Estimates, from a fitted model

For each compound: ML-estimated highest phonon frequency [cm-1]; ML-estimated modulus of compression [GPa]; ML-estimated θ_D [K]; ML-estimated formation enthalpy [eV/at.]
La₄Mn₂S₅ | 319 70 270 -1.96
La₂PtO₄ | 581 145 350 -2.86
NaGaGe₂Sb₄S₁₆ | 457 21.4 210 -0.42
CsPbI2.5Br0.5 | 117 12.8 110 -1.14
Y₂Se₃ | 224 55 250 -2.14
BaIrO₄ | 773 58 240 -1.63
GdZnO₄ | 792 138 410 -2.19
Zn2HfO4 | 709 160 420 -2.68
As₀.₃₂P₀.₆₈ | 440 29.7 270 -0.04
NaKF₃ (space group I4/mcm, tetragonal) | 421 29.0 290 -2.49
RbTaSi₄O₁₁ | 1202 63 450 -3.05
Rb₂ZnBa(CN)₆ | 1946 19.4 170 -0.28
RbAg₂Cl₃ | 201 20.1 140 -1.17
ZnGa0.3In0.7 | 167 58 190 -0.03
LaFe₃(CoO₃)₄ (space group R32, rhombohedral) | 674 206 550 -1.80
Mg₃Mn₄Te₁₆ | 229 30.7 180 -0.45